# Learned estimates of DFT results for real and hypothetical materials (not simulated directly)

According to ML-r²SCAN with HSE06 band edges, the BeTe(001)/CuTe interface (remark: this method failed a lab check) has a Schottky barrier Φn of 2.14 eV.

At the ML-r²SCAN with HSE06 band edges level, the 4H-SiC(0001)/La₃In interface (remark: this method failed a lab check) shows a Schottky barrier Φn of 1.09 eV.